Values estimated by a neural network (not calculations).

Calculations on an OsB2 contact to AlAs(001) with ML-DFT-r2SCAN yield an energy per unit interface area of 1.8 J m⁻².
Calculations on a PdGa5 contact to Si(001), with interfacial Cl with ML-DFT-r2SCAN yield an energy per unit interface area of 0.5 J m⁻².
With ML-DFT-r2SCAN, we obtain for a LaIr5 contact to InAlP2(001) an energy per unit interface area of -0.8 J m⁻².
With ML-DFT-r2SCAN, we obtain for Zr3Ir on 3C-SiC(001) an energy per unit interface area of 1.2 J m⁻².
With ML-DFT-r2SCAN, we obtain for a Nb3In contact to GaN(000-1) an energy per unit interface area of 0.3 J m⁻².
Calculations on NbAu2 on CdZnTe2(110) with ML-DFT-r2SCAN yield an energy per unit interface area of 1.0 J m⁻².
With ML-DFT-r2SCAN, we obtain for ScCu on AlGaN2(10-10) an energy per unit interface area of -1.5 J m⁻².
With ML-DFT-r2SCAN, we obtain for a ScCu contact to Cd2SeTe(110) an energy per unit interface area of -1.0 J m⁻².